{"formula": "TmSiS3", "sg": "No. 1", "xc": "ML-r2SCAN", "remark": "4f moments left out", "magnetic moment [μB per atom]": 0.000}